Rough figures, taken from calculations and perturbed at random

crystal & space group & case & functional & remark & result \\
\hline
4H-SiC & - & carbon on the silicon site next to chlorine replacing carbon & approximate hybrid DFT (HSE06) & C_Si–Cl_C can rearrange into a lower defect & binding energy (positive if they attract) (C_Si(0) + Cl_C(0) → C_Si–Cl_C(0)) 2.57 eV \\
monoclinic HfO$_{2}$ & - & calcium replacing hafnium next to magnesium replacing hafnium & approximate hybrid DFT (HSE06) & the host may rearrange around Ca_Hf–Mg_Hf(-2) & binding energy (positive if they attract) (Ca_Hf(-2) + Mg_Hf(0) → Ca_Hf–Mg_Hf(-2)) 1.15 eV \\
wurtzite GaN & - & fluorine replacing nitrogen next to fluorine replacing nitrogen & approximate hybrid DFT (HSE06) & - & binding energy (positive if they attract) (F_N(0) + F_N(+2) → F_N–F_N(+2)) 0.86 eV \\
α-Al2O3 & R-3c & N on O's site next to Si on Al's site & approximate hybrid DFT (HSE06) & - & binding energy (positive if they attract) (N_O(+1) + Si_Al(+1) → N_O–Si_Al(+2)) 0.03 eV \\